Surrogate-model predictions

Within estimated r2SCAN+rVV10, Fd-3m Ge(110) on P21/c Ca3WO6(010) is found to have a W_sep of 1.3 J m⁻².

KI(100) with a Li₂ZrF₆(20-21) overlayer was studied in estimated r2SCAN+rVV10, where its W_sep equals 0.2 J m⁻².

Within estimated r2SCAN+rVV10, CuAl₂(101) with a WN(10-10) overlayer is found to have a W_sep of 2.1 J m⁻².

Rh(001) on HfC(001) (rock salt structure) was studied in estimated r2SCAN+rVV10 (remark: this method has passed no lab check, and failed one on pairs that react), where its W_sep equals 3.9 J m⁻².

AgCuS(001) with an InS(010) overlayer was studied in estimated r2SCAN+rVV10, where its W_sep equals 1 J m⁻².

cubic ZrO₂(111) with a Fe(110) overlayer was studied in estimated r2SCAN+rVV10 (remark: this method failed a lab check: work of separation), where its W_sep equals 1.6 J m⁻².

Within estimated r2SCAN+rVV10, Ti₂C(100) with a LaMg(100) overlayer is found to have a W_sep of 1.9 J m⁻².

Ta₄AlC₃(0001) with a Co₂MnSi(110) overlayer was studied in estimated r2SCAN+rVV10, where its W_sep equals 4.6 J m⁻².

cubic CdS(111)A with a Sb₂TeSe₂(0001) overlayer was studied in estimated r2SCAN+rVV10, where its W_sep equals 0.3 J m⁻².

Within estimated r2SCAN+rVV10, BaSiN₂(010) with an Ar(100) overlayer is found to have a W_sep of 0.2 J m⁻².

Within estimated r2SCAN+rVV10, Fm-3m Co2MnGa(100) on P42/mnm MgF2(100) (remark: this method failed a lab check: work of separation) is found to have a W_sep of 0.6 J m⁻².

AlInN₂(100) [wurtzite (11-20)] with a Pd(110) overlayer was studied in estimated r2SCAN+rVV10 (remark: this method failed a lab check: work of separation), where its W_sep equals 2.5 J m⁻².

Ti₂N(210) with an Ir(111) overlayer was studied in estimated r2SCAN+rVV10, where its W_sep equals 5.3 J m⁻².

Within estimated r2SCAN+rVV10, Fm-3m HoS(100) on Pnma SrHfO3(010) (remark: this method failed a lab check: work of separation) is found to have a W_sep of 1.3 J m⁻².

Within estimated r2SCAN+rVV10, Pt₆Si₅(001) with a Sr(10-10) overlayer is found to have a W_sep of 2.5 J m⁻².

TiAl(101) with a Sc₂C(10-10) overlayer was studied in estimated r2SCAN+rVV10, where its W_sep equals 2.3 J m⁻².